Rough figures, taken from calculations and perturbed at random.

Evaluating the conduction-band edge of BaNiO3 above that of SiC2N4 for hexagonal BaNiO3 (11-20) grown on cubic SiC2N4 (100) with approximate r2SCAN+rVV10 with HSE06 band edges gives -2.50 eV.
The value we adopt for the approximate HSE complex binding energy (Fermi energy at the conduction band edge, energy cost of separating the pair) of substitutional Bi paired with substitutional B in diamond-cubic Ge (Fd-3m) is about 0.59 eV.
[approximate HSE] The interface segregation energy E_seg with respect to bulk Ge for the O interstitial at the interface between the Ge layer and the underlying Si0.25Ge0.75(001) (1.59·10¹⁴ at./cm²) (remark: the alloy is an ordered stand-in) is -1.77 eV.
Based on approximate HSE, the (+/2+) thermodynamic transition level above the valence band edge for an interstitial Cu atom paired with Ca on the Al site in alpha-Al2O3 (R-3c) is estimated at about 1.4 eV.
The approximate r2SCAN+rVV10 result for the work of separation (WoS) of tetragonal Rb2HgO2 (001) on cubic InSb (100) is 0.22 J/m^2.
In approximate HSE, the interfacial segregation energy relative to bulk GaN associated with Al0.25Ga0.75N on GaN(0001) with H incorporated interstitially at the interface (2.85·10¹⁴ at./cm²) is -0.04 eV.
